Output of a DFT surrogate for real and hypothetical materials (not first-principles results).

Task: estimate the ML-DFT (r2SCAN) result for Ba₃Ti₄Si₃Ge₅Au₆ in #107.
Answer: spectral reflectance R(λ) at 550 nm 48.8 %

Q: What does ML-DFT (r2SCAN) give for ZnSbF₅ in #14?
A: The E_coh is 3.69 eV atom⁻¹.

Q: What does ML-DFT (r2SCAN) give for CrMnB in #156?
A: The interband contribution to ε2 at 5 eV is 10.5.

Q: What does ML-DFT (r2SCAN) give for K₃Ca₂PuO₆ in #12?
A: The net magnetization is 0.243 μB per atom.

Task: estimate the ML-hybrid DFT (HSE06) result for Nb₅Al₂Bi₃O₂₀ in #9.
Answer: electronic dipole polarizability 46.4 Å³ per formula unit

Q: What does ML-DFT (r2SCAN) give for NbSi in #62?
A: The ρλ product along the least favorable axis is 13.7 ×10⁻¹⁶ Ω m².

Task: estimate the ML-DFT (r2SCAN) result for Zr₂FeAl₃ in #166.
Answer: interband contribution to ε2 at 1.5 eV 24.6

Q: What does ML-r²SCAN+rVV10 give for In7Ge2P7 in R3m?
A: The RMS Fermi velocity is 4.54 ×10⁵ m/s.

Task: estimate the ML-r²SCAN+rVV10 shifted to the HSE06 gap result for Ca2IrH7 in C2/c.
Answer: photon energy at which the direct absorption coefficient reaches 1 μm⁻¹ 4.35 eV

Task: estimate the ML-r²SCAN+U and HSE06 result for BiCr₂ScO₆ in #146.
Answer: max. piezo charge constant d (shear mode) 9.0 pC/N

Q: What does ML-hybrid DFT (HSE06) give for KPbScCl₆ in #163?
A: The estimated Eg^dir is 5.13 eV.

Task: estimate the ML-r²SCAN+rVV10 result for Rb₂AgTaSe₄ in #70 (temperature: 300 K).
Answer: percentage of κ_lat carried by phonon coherences 28.8

Q: What does ML-DFT (r2SCAN) give for Ti₂Ag₂Ru₃ in #12?
A: The avg. Im ε_inter for λ from 800 to 2500 nm is 43.9.

Task: estimate the ML-DFT (r2SCAN) result for GaGe2Pt9 in Pmn21.
Answer: R_min at the reflectivity dip 57.3 %

Q: What does ML-DFT (r2SCAN) give for CsSc₂CuS₄ in #63 (temperature: 300 K)?
A: The CV is 1.76 MJ/(m³ K).